These calculated values have been blurred a little, so none is exact

[approximate HSE] ZnTe, diffusion of interstitial fluorine, q=-1: Em (3D) = 0.57 eV
[approximate r²SCAN] ordered zinc blende Si0.5Ge0.5 (space group F-43m), diffusion of interstitial calcium, q=+2: Em (3D) = 0.96 eV
[approximate r²SCAN] BeO (space group P63mc), In migration by the vacancy mechanism, wurtzite, on Be's site, paired with a vacancy of Be, charge -1: migration barrier within the (0 0 1) plane = 2.11 eV
[approximate r²SCAN] bixbyite Sc2O3 (space group Ia-3), diffusion of interstitial antimony, q=+5 (remark: r2SCAN's barrier changed by +0.54 eV from the smaller supercell to the larger, so it may not be converged in the cell's size): Em (3D) = 3.01 eV
[approximate r²SCAN] MgO, diffusion of interstitial gold, q=+1: Em (3D) = 0.58 eV
[approximate r²SCAN] monoclinic HfO2 (space group P21/c), hafnium-vacancy-assisted migration of hafnium-site zirconium, q=-4: migration barrier height along [0 0 1] = 2.87 eV
[approximate r²SCAN] SrTiO3 (space group I4/mcm), Cl migration by the vacancy mechanism, tetragonal, on O's site, paired with a vacancy of O, charge +3 (remark: The guest and the vacancy have formal charges of one sign, so they may repel, and be kept together only by the definition): Em (3D) = 0.44 eV
[approximate HSE] zinc blende ZnS (space group F-43m), diffusion of interstitial aluminum, q=+1: Em (3D) = 1.24 eV